Estimates for ideal, clean interfaces

MoGe2(001)/YPtSb(110) by ML-r2SCAN+rVV10 (remark: this method failed a lab check: work of separation) -> work of separation 2.35 J/m²
ScAl3N4(010) [wurtzite (11-20)]/Ta2O5(100) by ML-r2SCAN+rVV10 -> work of separation 2.68 J/m²
NiSb2(110)/YMg(110) by ML-r2SCAN+rVV10 -> work of separation 2.63 J/m²
Mo5Ge3(101)/Re(0001) by ML-r2SCAN+rVV10 -> work of separation 4.74 J/m²
SrHg(100)/ThTe(111) by ML-r2SCAN+rVV10 -> work of separation 1.72 J/m²
Cmcm Nb2B3(010) on Pm-3m Ca3SnO(110) by ML-r2SCAN+rVV10 (remark: this method failed a lab check: work of separation) -> work of separation 1.32 J/m²
NbGa3(101)/BaSrTi2O6(110) [perovskite (100)] by ML-r2SCAN+rVV10 (remark: this method failed a lab check: work of separation) -> work of separation 1.38 J/m²
P-3m1 Sb2Te(0001) on P2/c YTaO4(010) by ML-r2SCAN+rVV10 (remark: this method failed a lab check: work of separation) -> work of separation 0.35 J/m²